Surrogate-model predictions for materials that may not exist.

formula  symmetry  method  valence spin splitting [meV]
MgCdSbBr  R-3m  ML-r2SCAN + SOC  0.0
LuZrO3F  P2_1/m, No. 11  ML-r2SCAN + SOC  0.0
C10H8Br2N2OPb  C2, No. 5  ML-r2SCAN + SOC  8.7
Y4N2S3  Pnnm  ML-r2SCAN + SOC  0.0
AgBaNaH6  F-43m, No. 216  ML-r2SCAN + SOC  0.2
Al6Sr4Se13  P2_1/m, No. 11  ML-r2SCAN + SOC  0.0
AlTlGe3O8  Cm, No. 8  ML-r2SCAN + SOC  2.0
TcSr4N5  I4, No. 79  ML-r2SCAN + SOC  3.5